formula; space group; case; method; remark; result
dibarium germanate (Ba₂GeO₄); Pnma; N_O defect, in the growth limit that most favours this defect; ML-r²SCAN with HSE06 band edges; further charges may be stable; energy of defect formation with the Fermi level at the gap centre 2.1 eV
CaTi2O4-type magnesium aluminium oxide; -; Oᵢ defect, in the growth limit that most favours this defect; ML-r²SCAN with HSE06 band edges; further charges may be stable; energy of defect formation with the Fermi level at the gap centre 4.0 eV
Mg₄ZnO₅ (magnesium zinc oxide); Cmcm; Al_Mg defect, in the growth limit that most favours this defect; ML-r²SCAN+rVV10 with HSE06 band edges; further charges may be stable; energy of defect formation with the Fermi level at the gap centre 0.3 eV
As₂Se₈Sr₃; P2₁/c; I_Se defect, in the growth limit that most favours this defect; ML-r²SCAN+rVV10 with HSE06 band edges; further charges may be stable; energy of defect formation with the Fermi level at the gap centre 1.5 eV
MnCd₃Te₄ (manganese cadmium telluride); I4̄2m; Oᵢ defect, in the growth limit that most favours this defect; ML-r²SCAN+rVV10 with HSE06 band edges; further charges may be stable; energy of defect formation with the Fermi level at the gap centre 1.8 eV
As₄CaSi₂Zn; I4̄; Nb_Si defect; an ML model of the study of a defect (r²SCAN, against HSE06's band edges); further charges may be stable; defect formation energy at mid-gap under the most favorable growth conditions 2.0 eV
La2Si2O7; C2/m; F on O's site, in the growth that favours it most; ML-r²SCAN with HSE06 band edges; further charges may be stable; energy of defect formation with the Fermi level at the gap centre 0.0 eV
Ca2Al2Hf2O9; Pbcn; Ge on Al's site, in the growth that favours it most; ML-r²SCAN with HSE06 band edges; further charges may be stable; energy of defect formation with the Fermi level at the gap centre 0.1 eV
YMgAuO₃ (yttrium magnesium gold oxide); P3m1; Vac_O defect, in the growth limit that most favours this defect; ML-r²SCAN with HSE06 band edges; further charges may be stable; energy of defect formation with the Fermi level at the gap centre 3.7 eV
As₃PSn₂Zn₂; C2; Ti_As defect, in the growth limit that most favours this defect; ML-r²SCAN+rVV10 with HSE06 band edges; further charges may be stable; energy of defect formation with the Fermi level at the gap centre 2.6 eV
MgGeP2; Pna21; Tb on Mg's site, in the growth that favours it most; ML-r²SCAN with HSE06 band edges; further charges may be stable; energy of defect formation with the Fermi level at the gap centre 1.7 eV
AgZn₃GaS₅ (silver zinc gallium sulfide); P1; F_S defect; an ML model of the study of a defect (r²SCAN, against HSE06's band edges); further charges may be stable; defect formation energy at mid-gap under the most favorable growth conditions 1.3 eV
SiS2; I-42d; As on Si's site, in the growth that favours it most; ML-r²SCAN with HSE06 band edges; further charges may be stable; energy of defect formation with the Fermi level at the gap centre 1.2 eV
EuO₂₄P₆Zr₄; R3̄; Al_Zr defect, in the growth limit that most favours this defect; ML-r²SCAN with HSE06 band edges; further charges may be stable; energy of defect formation with the Fermi level at the gap centre 0.1 eV
BaGaAlTe4; P4/nbm; Ca on Ba's site, in the growth that favours it most; ML-r²SCAN+rVV10 with HSE06 band edges; further charges may be stable; energy of defect formation with the Fermi level at the gap centre 0.2 eV
GaSiSe; P-3m1; Si on Se's site, in the growth that favours it most; ML-r²SCAN+rVV10 with HSE06 band edges; further charges may be stable; energy of defect formation with the Fermi level at the gap centre 1.5 eV
CdInPS; R3m; Vac_S defect, in the growth limit that most favours this defect; ML-r²SCAN+rVV10 with HSE06 band edges; further charges may be stable; energy of defect formation with the Fermi level at the gap centre 1.4 eV
Cd2SnTe3; R3m; interstitial Mn, in the growth that favours it most; ML-r²SCAN+rVV10 with HSE06 band edges; further charges may be stable; energy of defect formation with the Fermi level at the gap centre 1.2 eV
Mg4Te3S; Pmm2; F on Te's site; an ML model of the study of a defect (r²SCAN+rVV10, against HSE06's band edges); further charges may be stable; defect formation energy at mid-gap under the most favorable growth conditions 1.2 eV
Cs₃GePbS₆Sn; P2₁; Znᵢ defect, in the growth limit that most favours this defect; ML-r²SCAN+rVV10 with HSE06 band edges; further charges may be stable; energy of defect formation with the Fermi level at the gap centre 1.8 eV
boron nitride (BN); P6₃/mmc; Pd_B defect; an ML model of the study of a defect (r²SCAN+rVV10, against HSE06's band edges); further charges may be stable; defect formation energy at mid-gap under the most favorable growth conditions 6.4 eV
Ca₃P₁₄Si₈; P2₁/c; Mn_P defect, in the growth limit that most favours this defect; ML-r²SCAN with HSE06 band edges; further charges may be stable; energy of defect formation with the Fermi level at the gap centre 2.1 eV
Sr12Ta2Co2O35; Cmmm; interstitial Zn; an ML model of the study of a defect (r²SCAN, against HSE06's band edges); further charges may be stable; defect formation energy at mid-gap under the most favorable growth conditions 1.6 eV
Zr2O2SeS; P4/nmm; interstitial H; an ML model of the study of a defect (r²SCAN+rVV10, against HSE06's band edges); further charges may be stable; defect formation energy at mid-gap under the most favorable growth conditions 2.0 eV